ML estimates (not calculations).

GeC (F-43m), In on Ge's site by ML-DD-RSH-CAM (remark: further charges may be stable) → (0/−) level relative to the valence band maximum 0.25 eV